Estimates for ideal, clean interfaces

At the ML-r2SCAN+rVV10 level, Pm-3m KMgH3(100) on Fm-3m CaO(100) shows a work of separation of 0.26 J/m². At the ML-r2SCAN+rVV10 level, Ru(0001) on Ta3N5(011) (pseudobrookite structure) (remark: this method failed its lab check) shows a work of separation of 2.14 J/m². At the ML-r2SCAN+rVV10 level, the hexagonal Li3As (10-11)/trigonal B2O3 (01-11) interface shows a work of separation of 0.99 J/m². At the ML-r2SCAN+rVV10 level, the tetragonal Ti5Se4 (110)/fcc Au (100) interface shows a work of separation of 1.45 J/m². At the ML-r2SCAN+rVV10 level, the cubic CaTe (100)/cubic Rb2PtCl6 (100) interface shows a work of separation of 0.19 J/m². According to ML-r2SCAN+rVV10, the 413 MAX phase AlTi4N3 (0001)/CsCl-type TbZn (110) interface has a work of separation of 3.26 J/m². At the ML-r2SCAN+rVV10 level, the hexagonal CrSi2 (10-10)/orthorhombic Zn2SnO4 (100) [spinel (110)] interface shows a work of separation of 2.59 J/m². At the ML-r2SCAN+rVV10 level, the C15 YRh2 (100)/bcc Cs (110) interface shows a work of separation of 1.01 J/m².